Within an ML model of a dielectric-dependent hybrid+SOC, KNbO₃/SrZrₓHf₁₋ₓO₃ (x = 0.5), pseudomorphic on Ca₀.₅Pb₀.₅HfO₃(001) (remark: this method failed a lab check) is found to have a valence band offset (first layer relative to the second layer) of 0.6 eV.